Provenance: each value below was estimated by a machine-learned model emulating the named method, and none was calculated or measured. Some random noise has been added.

System: a defect pair of a substitutional Cu dopant and Ti in an interstitial position in Ge; functional: ML-predicted HSE06; pair binding energy for neutral pair from neutral constituents (energy cost of separating the pair): 2.31 eV.
The ML-predicted HSE06 number for the pairing energy for neutral defects (positive if bound) of a tantalum-for-gallium substitution paired with a gallium-site vacancy in GaP (gallium monophosphide) is 2.58 eV.
The work of separation (relaxed, with the impurity staying on whichever surface gives the lower energy) that ML-predicted r2SCAN+rVV10 assigns to Cu(111) bonded to YTaO4(010) (M′-fergusonite type) with 0.40 ML of Al in between (remark: this method failed a lab check: a work of adhesion's change between two substrates) is 1.0 J/m2.
The ML-predicted HSE06 value of the E_b (energy released on pairing) for neutral pair from neutral constituents for the Ru_i-Al_i complex in cubic diamond (C) is 4.1 eV.
Checked the ML-predicted HSE06 pair binding energy (neutral pair from neutral constituents, energy cost of separating the pair) for Si on N's site next to Si on N's site in BN (F-43m) and got 1.90 eV.
Turning to Bi(0001) on NiSi2(110) (fluorite type) with an amount of F equivalent to 0.86 ML between them (remark: this method has passed no lab check, and failed one on pairs that react), the ML-predicted r2SCAN+rVV10 interfacial work of separation (both surfaces relaxed, impurity retained by the one that binds it more strongly) amounts to 0.51 J/m2.
This section concerns Nb(110) on V2C(111) (ζ-Fe2N type) with 7.8 atoms/nm² of S where the two meet (remark: not checked against measurements), whose relaxed work of separation in ML-predicted r2SCAN is 1.7 J/m2.
Turning to Pt on Si(001) with the N interstitial at the interface (remark: an idealized interface), the ML-predicted r2SCAN segregation energy (energy change on moving the dopant from inside the semiconductor to its most stable interface site) amounts to -1.37 eV.
Modelling oxygen-site fluorine adjacent to oxygen-site carbon in bromellite (beryllium oxide) with ML-predicted HSE06, one finds that the E_bind (isolated defects minus complex) for neutral defects is 5.0 eV.
For the F_i defect at the interface that Si(111) forms with YRh (remark: an idealized interface), we find the ML-predicted r2SCAN bulk-to-interface transfer energy (dopant energy at the best interface site minus that in the semiconductor) to be -1.13 eV.
For the association energy (neutral pair from neutral constituents, energy released on pairing) of the tantalum-indium pair (Taᵢ–In_{Si}) in diamond cubic silicon (Fd3̄m, #227), ML-predicted HSE06 yields 1.6 eV.
Here the binding energy of the complex (neutral pair from neutral constituents, isolated defects minus complex) for interstitial Na next to interstitial Na in 2H-WSe2 (P63/mmc) is given by ML-predicted HSE06 as about 1.1 eV.
The entry for the carbon-silver pair (C_{S}–Ag_{Zn}) in zinc-blende ZnS (F4̄3m) records the ML-predicted HSE06 binding energy (positive if they attract) (between neutral defects) as 1.0 eV.
Within the ML-predicted r2SCAN+rVV10 approximation, the interfacial work of separation for Hf-terminated SrHfO3(101) (orthorhombic perovskite type) coated with CuPd(110), with 1.1e15 atoms/cm² of C at the boundary (remark: this method failed a lab check: a work of adhesion's change between two substrates) takes the value about 0.94 J/m2.
Question: For Si occupying one Ge site at the junction of Mo (bcc) and Ge(001) (remark: an idealized interface), what is the interface segregation energy (lowest-energy interface site minus semiconductor bulk site) in ML-predicted r2SCAN? Answer: about -0.64 eV.
Applied to Cu at an interstitial site trapped by the C4V cluster in α-Ge, ML-predicted HSE06 gives the neutral-interstitial binding energy as 3.0 eV.
Estimated interfacial work of separation (both surfaces relaxed, impurity retained by the one that binds it more strongly) for the interface between Cr(110) and VSi-terminated V3Si(001) (A15 type) containing 3.1e14 atoms/cm² of B (remark: this method has passed no lab check, and failed one on pairs that react) (ML-predicted r2SCAN+rVV10): about 4.4 J/m2.
The ML-predicted r2SCAN data give the relaxed adhesion energy (work per area to split the interface, minimized over which surface keeps the impurity) for a layer of Au(111) on a substrate of V-terminated SrVO3(001) (cubic perovskite type) with 0.58 ML of Mn sandwiched between them (remark: not checked against measurements) as 2.0 J/m2.
